Surrogate-model predictions

rutile SnO2 (No. 136), P at the O position paired with Co at an interstitial site (P_O–Co_i) by ML-predicted DFT-HSE06 -> pair binding energy (neutral pair from neutral constituents, positive = bound) 1.43 eV
wurtzite GaN, Sn at the Ga position paired with the N self-interstitial (Sn_Ga–N_i) by surrogate DFT-HSE06 -> pair binding energy (neutral pair from neutral constituents, positive = bound) 1.28 eV
zinc-blende boron monoarsenide, complex of a Zn-on-B substitution and a Ca-on-B substitution by ML-estimated DFT-HSE06 -> pair binding energy (neutral pair from neutral constituents, positive = bound) 0.84 eV
hexagonal La2O3 (P-3m1), Be on La's site next to N on O's site by ML-estimated DFT-HSE06 -> pair binding energy ((Be_La-N_O)[+] formed from Be_La[-] + N_O[2+], positive = bound) 1.41 eV
zincblende BN, Si at the B position paired with Cu at an interstitial site (Si_B–Cu_i) by ML-estimated DFT-HSE06 -> pair binding energy ((Si_B-Cu_i)[0] formed from Si_B[+] + Cu_i[-], positive = bound) 2 eV
β-Ga2O3 (No. 12), As at the Ga position paired with S at the O position (As_Ga–S_O) by ML-DFT-HSE06 -> pair binding energy (neutral pair from neutral constituents, positive = bound) 0.28 eV
alpha-quartz GeO2, Al at the Ge position paired with Mn at an interstitial site (Al_Ge–Mn_i) by ML-DFT-HSE06 -> pair binding energy (neutral pair from neutral constituents, positive = bound) 4.19 eV
α-Al2O3 (R-3c), P on Al's site next to Si on Al's site by ML-DFT-HSE06 -> pair binding energy (p-type limit, E_F = E_v, positive = bound) -0.65 eV
monoclinic ordered Hf0.5Zr0.5O2 (No. 7), Ta at the Zr position paired with Ti at the Zr position (Ta_Zr–Ti_Zr), modeled as an ordered alloy by ML-DFT-HSE06 -> pair binding energy ((Ta_Zr-Ti_Zr)[+] formed from Ta_Zr[+] + Ti_Zr[0], positive = bound) 0.12 eV
InGaZnO4 (P2/m), Al on Ga's site next to O on Zn's site, an ordered alloy by estimated DFT-HSE06 -> pair binding energy ((Al_Ga-O_Zn)[0] formed from Al_Ga[0] + O_Zn[0], positive = bound) 0.23 eV
HfO2 (Pca21), P on Hf's site next to W on Hf's site by surrogate DFT-HSE06 -> pair binding energy ((P_Hf-W_Hf)[4+] formed from P_Hf[+] + W_Hf[2+] + h⁺, positive = bound) 0.26 eV
diamond cubic Si, Be at an interstitial site paired with C at an interstitial site (Be_i–C_i) by surrogate DFT-HSE06 -> pair binding energy (neutral pair from neutral constituents, positive = bound) 2.11 eV
4H-SiC, Mg at the C position paired with S at the C position (Mg_C–S_C) by ML-DFT-HSE06 -> pair binding energy ((Mg_C-S_C)[3+] formed from Mg_C[+] + S_C[2+], positive = bound) -0.21 eV
monoclinic ZrO2, Cl at the O position paired with S at the O position (Cl_O–S_O) by ML-predicted DFT-HSE06 -> pair binding energy ((Cl_O-S_O)[7+] formed from Cl_O[+] + S_O[6+], positive = bound) -0.27 eV
zincblende GaAs, O at the As position paired with P at the As position (O_As–P_As) by ML-estimated DFT-HSE06 -> pair binding energy ((O_As-P_As)[-] formed from O_As[-] + P_As[0], positive = bound) 0.26 eV
MgO (Fm-3m), Zn on Mg's site next to a vacancy of O by ML-DFT-HSE06 -> pair binding energy ((Zn_Mg-V_O)[-] formed from Zn_Mg[-] + V_O[0], positive = bound) 0.88 eV
bixbyite In2O3 (No. 206), Ge at the In position paired with Cl at an interstitial site (Ge_In–Cl_i) by ML-estimated DFT-HSE06 -> pair binding energy (neutral pair from neutral constituents, positive = bound) -0.14 eV
2H-AlN, Y at the Al position paired with Fe at an interstitial site (Y_Al–Fe_i) by ML-DFT-HSE06 -> pair binding energy (E_F = E_v + E_g/2, positive = bound) 0.27 eV
low quartz (SiO2), Ga at the Si position paired with Te at the O position (Ga_Si–Te_O) by ML-estimated DFT-HSE06 -> pair binding energy (neutral pair from neutral constituents, positive = bound) 2.79 eV
zircon (ZrSiO4), Fe at an interstitial site paired with K at an interstitial site (Fe_i–K_i) by ML-predicted DFT-HSE06 -> pair binding energy ((Fe_i-K_i)[2+] formed from Fe_i[+] + K_i[+], positive = bound) -0.23 eV
tetragonal SrTiO3, Cl at the O position paired with Fe at the Ti position (Cl_O–Fe_Ti) by surrogate DFT-HSE06 -> pair binding energy (neutral pair from neutral constituents, positive = bound) 2.73 eV
orthorhombic Si2N2O (No. 36), Ag at the Si position paired with antisite O on the N sublattice (Ag_Si–O_N) by estimated DFT-HSE06 -> pair binding energy ((Ag_Si-O_N)[+] formed from Ag_Si[0] + O_N[+], positive = bound) 1.44 eV
C (Fd-3m), Mn on C's site next to S on C's site by ML-estimated DFT-HSE06 -> pair binding energy ((Mn_C-S_C)[3+] formed from Mn_C[+] + S_C[2+], positive = bound) -1.28 eV
cubic Y2O3 (Ia-3), Li on Y's site next to Zr on Y's site by ML-predicted DFT-HSE06 -> pair binding energy ((Li_Y-Zr_Y)[-] formed from Li_Y[2-] + Zr_Y[+], positive = bound) 0.71 eV